Crystal & Symmetry & Theory & Resistivity ρ at 300 K [μΩ cm] \\
\hline
YSc4Zn23Cu3Au3 & Pmmn & ML-r²SCAN & 30.9 \\
Lu4Cu9Sb3Pt8 & I4/mmm, no. 139 & ML-r²SCAN & 24.6 \\
Ca2YTi9In6 & P4mm, no. 99 & ML-PBEsol+SOC & 91 \\
BaZn5Ga7 & Imm2 & ML-PBEsol+SOC & 21.0 \\